Estimates, from a fitted model

# ML-estimated refractive index
rubidium sodium gold iodide Rb2NaAuI6 | 1.69
europium strontium telluride Eu0.5Sr0.5Te | 2.50
CaN2H6Cl2 | 1.60
CdCH2 | 2.04
Ca2CuAs2O8 | 1.73
CrH9F3Hg3 | 1.90